Learned estimates of DFT results (not calculations):

Task: estimate the ML-r²SCAN+rVV10 result for CrHgH6C14O6 [No. 2].
Answer: conduction-band density-of-states effective mass 7.7 m0

Q: What does ML-r²SCAN with spin–orbit coupling give for Ac2SeSF2 [No. 9]?
A: The conduction band spin-splitting energy is 0.0 meV.